Formula	Space group	Case	Functional	Remark	Result
Ca3La3Pt4	Amm2	(111) surface	ML-r2SCAN	-	surface energy 0.81 J/m²
non-crystalline silicon titanium lanthanum oxide (Si0.53Ti0.34La0.13O1.935)	-	-	ML-r2SCAN with HSE06's shift	a learned potential made the glass; this method failed a lab check	predicted Tauc gap 4.55 eV